- U3As5Sc [Pmmn], (001) surface: ML-DFT-r2SCAN r²SCAN adsorption energy of OH -1.24 eV
- Pnma Cr3C2(001) on F-43m InP(110): ML-r²SCAN+rVV10 with HSE06 band edges (remark: this method failed a lab check) electron injection barrier 0.16 eV